ML estimates for known or invented materials (not first-principles results)

crystal, symmetry, system, theory, remark, result
tetragonal Ag2Mn3NiSe8, "P4/mmm, no. 123", -, ML-DFT (r2SCAN), -, bulk modulus B_0 69 GPa
Li2TiZn6, P6/mmm, (11-20) surface, ML-DFT (r2SCAN), -, surface energy 1.19 J/m2
Pmn21 AgCd2GaS4(010) on Cmc21 Sr2Nb2O7(010), -, -, ML-r2SCAN+rVV10 with HSE06 band edges, -, ΔE_v (AgCd2GaS4 relative to Sr2Nb2O7) 1.90 eV
tetragonal AlCrMoNiRu4, "P4/mmm, no. 123", (111) face, ML-DFT (PBEsol), -, WF 4.56 eV
monoclinic Mg2O4Ti, "P2/c, no. 13", -, ML-DFT (r2SCAN), -, "isotope-pure κ_ph at T = 300 K, averaged over directions (BTE, r2SCAN) 10.3 W/m-K"
1L-MoTe2 supported on ZrN(100), -, -, ML-r2SCAN+rVV10 with HSE06 band edges, this method failed a lab check, n-type SBH 0.40 eV
hexagonal CuHg2Ir3La3, "P-62m, no. 189", -, ML-DFT (r2SCAN), -, ω_p 3.08 eV
orthorhombic La2O3, "Pbcn, no. 60", "Au_O defect, Δμ at the growth limit of lowest defect ΔH_f", ML-r2SCAN with HSE06 band edges, further charges may be stable, defect formation energy at mid-gap 2.46 eV
BaTiO3(11-20) [R3m] on BaS3(001) [P-421m], -, -, ML-r2SCAN+rVV10 with HSE06 band edges, -, ΔE_v (BaTiO3 relative to BaS3) -1.40 eV
hexagonal Au2GaGe3, "P63/mmc, no. 194", -, ML-DFT (r2SCAN), -, estimated energy band gap 0.00 eV
1L-GeS supported on Os(0001), -, -, ML-r2SCAN+rVV10, -, work of adhesion W_adh for rigid separation 2.40 J/m2
"Zn0.875Mg0.125O/Ga0.75Al0.25N, coherently strained to (10−10)-oriented ZnO", -, -, ML-HSE06 with spin–orbit coupling, this method failed a lab check, ΔE_c (Al0.25Ga0.75N relative to Mg0.125Zn0.875O) 0.38 eV